Compound; Method; Remark; Effective work function [eV]
largely disordered AuRu/a-HfSiO4 interface, interfacial oxygen 7 nm⁻²; ML-r2SCAN; "a learned potential made the glass; this method failed a lab check"; 6.29